Machine-learning estimates, not calculations

Ibam V6Si5(011) on Im-3m K(110) by surrogate r2SCAN+rVV10 -> work of separation 0.9 J/m²
Ca(001) bonded to rock salt-structured ScN(001) by surrogate r2SCAN+rVV10 (remark: this method failed its lab check) -> work of separation 1 J/m²
Ir(111) bonded to litharge-structured SnO(001) by surrogate r2SCAN+rVV10 (remark: this method failed a lab check: a work of adhesion's change between two substrates) -> work of separation 1.9 J/m²
KI(100)/SrMoO<sub>4</sub>(001) interface by surrogate r2SCAN+rVV10 -> work of separation 0.3 J/m²
P63/mmc Ti3Al(0001) on P2/c ZnWO4(110) by surrogate r2SCAN+rVV10 (remark: this method failed a lab check: work of separation) -> work of separation 3.1 J/m²
SnSe(010) (Cmcm)/Si(100) interface by surrogate r2SCAN+rVV10 -> work of separation 1 J/m²
BaMoO<sub>3</sub>(100)/NdPt<sub>2</sub>(100) interface by surrogate r2SCAN+rVV10 -> work of separation 2.6 J/m²
R-3m RbYS2(11-20) on R-3m MgAl2Se4(0001) by surrogate r2SCAN+rVV10 -> work of separation 0.3 J/m²
P63/mmc Mg(10-10) on P6/mmm CoSn(0001) by surrogate r2SCAN+rVV10 -> work of separation 2.4 J/m²
Pbca HfO2(010) on R-3c InBO3(10-11) by surrogate r2SCAN+rVV10 -> work of separation 2.1 J/m²
Ac(110)/RuSi(110) interface by surrogate r2SCAN+rVV10 (remark: this method failed a lab check: work of separation) -> work of separation 2.9 J/m²
Cr<sub>2</sub>AlC(0001)/Ta<sub>3</sub>Al<sub>2</sub>C(100) interface by surrogate r2SCAN+rVV10 -> work of separation 4.9 J/m²
ThNi<sub>2</sub>(10-11)/Ta<sub>3</sub>Al<sub>2</sub>C(100) interface by surrogate r2SCAN+rVV10 -> work of separation 3.9 J/m²
Cmcm ZrSi2(021) on P-4m2 AlGaAs2(112) [zincblende (110)] by surrogate r2SCAN+rVV10 (remark: this method failed a lab check: work of separation) -> work of separation 1.2 J/m²
AgScSe<sub>2</sub>(0001)/MgBe<sub>2</sub>N<sub>2</sub>(0001) interface by surrogate r2SCAN+rVV10 -> work of separation 0.8 J/m²
Cu(111)/SrGa<sub>2</sub>Te<sub>4</sub>(110) interface by surrogate r2SCAN+rVV10 (remark: this method failed a lab check: work of separation) -> work of separation 1.4 J/m²
TiN(001) on Mg-ended MgB2(0001) (aluminium diboride structure) by surrogate r2SCAN+rVV10 (remark: this method has passed no lab check, and failed one on pairs that react) -> work of separation 1.1 J/m²
TaNi<sub>3</sub>(010)/Fe(100) interface by surrogate r2SCAN+rVV10 -> work of separation 4.6 J/m²
LiPd(10-10)/MnAl(001) interface by surrogate r2SCAN+rVV10 -> work of separation 3.7 J/m²
MoP(0001)/CuAl<sub>2</sub>(101) interface by surrogate r2SCAN+rVV10 -> work of separation 4.1 J/m²
Rb<sub>2</sub>S(110)/YNiBi(110) interface by surrogate r2SCAN+rVV10 -> work of separation 0.9 J/m²
Ru(0001)/InS(100) interface by surrogate r2SCAN+rVV10 (remark: this method failed a lab check: work of separation) -> work of separation 1.9 J/m²
TiAl(001)/Y<sub>2</sub>C<sub>3</sub>(100) interface by surrogate r2SCAN+rVV10 -> work of separation 3.7 J/m²
NbB(001)/MgF<sub>2</sub>(110) interface by surrogate r2SCAN+rVV10 (remark: this method failed a lab check: work of separation) -> work of separation 0.8 J/m²